Machine-learning estimates, not calculations

{"formula": "fluorite-type PtIn2(111) deposited on fcc Cu(100)", "xc": "estimated r2SCAN+rVV10", "work of separation [J/m²]": 2.1}
{"formula": "cubic YP(100) deposited on rhombohedral perovskite PrAlO3(01-12)", "xc": "estimated r2SCAN+rVV10", "remark": "this method failed a lab check: work of separation", "work of separation [J/m²]": 0.9}
{"formula": "hexagonal Ti2AlC(0001) deposited on AlB2-type YbSi2(11-20)", "xc": "estimated r2SCAN+rVV10", "work of separation [J/m²]": 3.3}
{"formula": "orthorhombic InSbS3(001) deposited on tetragonal Sr3Ti2O7(001)", "xc": "estimated r2SCAN+rVV10", "work of separation [J/m²]": 0.4}
{"formula": "Mg(0001) coating on YAlO3(010)", "xc": "estimated r2SCAN+rVV10", "remark": "this method failed a lab check: a work of adhesion's change between two substrates", "work of separation [J/m²]": 2}
{"formula": "cubic Nb3Sn(100) deposited on monoclinic Hf2Te(001)", "xc": "estimated r2SCAN+rVV10", "work of separation [J/m²]": 1.9}
{"formula": "C49 ZrSi2(021) deposited on cubic Ir(110)", "xc": "estimated r2SCAN+rVV10", "work of separation [J/m²]": 5}
{"formula": "orthorhombic CoGe2(201) deposited on monoclinic ZnAs2(100)", "xc": "estimated r2SCAN+rVV10", "remark": "this method failed a lab check: work of separation", "work of separation [J/m²]": 1}
{"formula": "orthorhombic CoGe2(110) deposited on hexagonal AlN(11-20)", "xc": "estimated r2SCAN+rVV10", "remark": "this method failed a lab check: work of separation", "work of separation [J/m²]": 1.7}
{"formula": "monoclinic NbTe2(10-1) deposited on high-temperature BaGeO3(001)", "xc": "estimated r2SCAN+rVV10", "remark": "this method failed a lab check: work of separation", "work of separation [J/m²]": 0.5}
{"formula": "cubic LuRh2(111) deposited on hexagonal Pt2B(0001)", "xc": "estimated r2SCAN+rVV10", "work of separation [J/m²]": 4.2}
{"formula": "TiSi2(010) [Cmcm] deposited on full-Heusler Co2MnAl(100)", "xc": "estimated r2SCAN+rVV10", "work of separation [J/m²]": 4.1}
{"formula": "cubic Sc4C3(100) deposited on orthorhombic YAlO3(100)", "xc": "estimated r2SCAN+rVV10", "work of separation [J/m²]": 2}
{"formula": "Pm-3m PdCu3(110) on P43212 ZnP2(001)", "xc": "estimated r2SCAN+rVV10", "remark": "this method failed a lab check: work of separation", "work of separation [J/m²]": 2.2}
{"formula": "cubic ScSb(100) deposited on hexagonal YCu5(0001)", "xc": "estimated r2SCAN+rVV10", "work of separation [J/m²]": 2.1}
{"formula": "C2/m Sr2Ru3O10(100) on I41/amd Sn(110)", "xc": "estimated r2SCAN+rVV10", "work of separation [J/m²]": 1.5}
{"formula": "body-centered cubic Li(100) deposited on CrSi2-type TaGe2(0001)", "xc": "estimated r2SCAN+rVV10", "work of separation [J/m²]": 1.9}
{"formula": "Imm2 Cu2SnTe3(010) on I4/mmm WSi2(001)", "xc": "estimated r2SCAN+rVV10", "work of separation [J/m²]": 1.1}
{"formula": "orthorhombic RuB2(110) deposited on body-centered cubic Nb(110)", "xc": "estimated r2SCAN+rVV10", "work of separation [J/m²]": 5}
{"formula": "C49 HfGe2(010) deposited on cubic LaPd3(100)", "xc": "estimated r2SCAN+rVV10", "work of separation [J/m²]": 3.2}
{"formula": "cubic LaNi2(111) deposited on body-centered cubic W(100)", "xc": "estimated r2SCAN+rVV10", "work of separation [J/m²]": 3.5}
{"formula": "tetragonal Mo5Si3(100) deposited on orthorhombic Nb2C(100)", "xc": "estimated r2SCAN+rVV10", "work of separation [J/m²]": 4.1}
{"formula": "tetragonal Sn(100) deposited on cubic YSe(100)", "xc": "estimated r2SCAN+rVV10", "work of separation [J/m²]": 1.3}
{"formula": "cubic PtAl(100) deposited on NaCl-type InTe(100)", "xc": "estimated r2SCAN+rVV10", "work of separation [J/m²]": 1.2}
{"formula": "hexagonal NbAu2(11-20) deposited on D03 LaMg3(100)", "xc": "estimated r2SCAN+rVV10", "work of separation [J/m²]": 2.7}
{"formula": "rhombohedral KLaS2(0001) deposited on hexagonal WS2(0001)", "xc": "estimated r2SCAN+rVV10", "work of separation [J/m²]": 0.3}
{"formula": "rhombohedral Ni3C(01-12) deposited on orthorhombic SrSi6N8(100)", "xc": "estimated r2SCAN+rVV10", "remark": "this method failed a lab check: work of separation", "work of separation [J/m²]": 2.6}
{"formula": "cubic PbS(110) deposited on γ-Sr2GeSe4(010)", "xc": "estimated r2SCAN+rVV10", "work of separation [J/m²]": 0.6}
{"formula": "face-centered cubic Au(110) deposited on tetragonal Mo5Si3(110)", "xc": "estimated r2SCAN+rVV10", "work of separation [J/m²]": 3.2}
{"formula": "FeSi-type PdGa(110) deposited on rock-salt SrPo(100)", "xc": "estimated r2SCAN+rVV10", "remark": "this method failed a lab check: work of separation", "work of separation [J/m²]": 1.1}
{"formula": "cubic ZrB12(100) deposited on tetragonal TmOI(001)", "xc": "estimated r2SCAN+rVV10", "remark": "this method failed a lab check: work of separation", "work of separation [J/m²]": 0.6}
{"formula": "P63/mmc Ti3Al(10-10) on P63/mmc Hf(10-11)", "xc": "estimated r2SCAN+rVV10", "work of separation [J/m²]": 4}